Calculated results with some random noise added

approximate HSE06 run on m-HfO2, Lu on Hf's site next to Sn on Hf's site finished: ε(-1/-3) − E_V = 4.63 eV
approximate HSE06 run on MgO in Fm-3m, vacant oxygen site beside an Al_Mg substitution finished: energy of the +3/+2 transition above the valence band top = 2.06 eV
approximate HSE06 run on bixbyite In2O3, N on O's site next to interstitial F (remark: N_O–F_i can rearrange into a lower defect) finished: (-1/-2) level measured from the valence band maximum = 2.4 eV
approximate HSE06 run on silicon, interstitial Li in the first coordination shell of one Pt atom in place of a host Si atom finished: E(+1/0) − E_VBM = 0.97 eV
approximate HSE06 run on rhombohedral LaAlO3 in R-3c, Si at an Al site paired with a Sr_La substitution finished: transition level above valence band (+1/0) = -0.09 eV
approximate HSE06 run on hexagonal La2O3, Ge at a La site finished: +1/-1 level relative to the VBM = 3.12 eV
approximate HSE06 run on wurtzite AlN, C_N-Sc_Al complex (remark: C_N–Sc_Al(+4) may not be converged) finished: ε(+4/+3) − E_V = 0.26 eV
approximate HSE06 run on wurtzite ZnO, complex of In in place of one Zn atom and a H_i interstitial finished: +2/0 ionization level above the VBM = 2.38 eV
approximate HSE06 run on alpha-quartz SiO2, C on Si's site next to a vacancy of O (remark: some electrons of C_Si–v_O(-3) may be the host's own; C_Si–v_O(-3) may not be converged) finished: energy of the -2/-3 transition above the valence band top = 7.6 eV
approximate HSE06 run on wurtzite BeO, V_O-V_O pair finished: +2/+1 level, VBM-referenced = 3.83 eV
approximate HSE06 run on zinc-blende SiGe in F-43m, F_i interstitial beside the silicon vacancy, an ordered alloy (remark: v_Si–F_i(-1) can rearrange into a lower defect; v_Si–F_i(-2) can rearrange into a lower defect) finished: -1/-2 level relative to the VBM = 1 eV
approximate HSE06 run on wurtzite GaN in P63mc, nearest-neighbour pair of the Li_Ga substitutional defect and the Al-on-Ga substitution finished: transition level above valence band (+1/0) = 0.01 eV